Rough figures, taken from calculations and perturbed at random.

At the approximate hybrid DFT (HSE06) level, the metastable (3+/4+) defect level below the bottom of the conduction band for a lanthanum–nitrogen defect pair (La_Zr–N_O) in HfZrO₄ (Pc, #7, ordered alloy) (remark: La_Zr–N_O(+4) has rearranged away from the named sites; La_Zr–N_O(+4) may not be converged) is 3.9 eV.
The entry for an oxygen–yttrium divacancy (v_O–v_Y) in cubic Y₂O₃ (Ia3̄, #206) records the approximate hybrid DFT (HSE06) metastable (0/+) defect level below the bottom of the conduction band as about 4.49 eV.
The metastable (0/+) defect level below the bottom of the conduction band for F on O's site next to a vacancy of O in α-quartz GeO2 (P3121), according to approximate hybrid DFT (HSE06), is 0.78 eV.
Approximate hybrid DFT (HSE06) predicts the metastable (3-/2-) defect level below the bottom of the conduction band for a carbon–vacancy defect pair (C_N–v_Ga) in wurtzite GaN (remark: C_N–v_Ga can rearrange into a lower defect) to be 0.56 eV.
The entry for an aluminum–lanthanum defect pair (Al_Hf–La_Zr) in HfZrO₄ (Pc, #7, ordered alloy) (remark: Al_Hf–La_Zr can rearrange into a lower defect) records the approximate hybrid DFT (HSE06) metastable (2-/-) defect level below the bottom of the conduction band as 4.65 eV.
This section concerns a carbon–gallium defect pair (C_N–Ga_Al) in wurtzite AlN, whose metastable (3+/4+) defect level below the bottom of the conduction band in approximate hybrid DFT (HSE06) is about 5.99 eV.
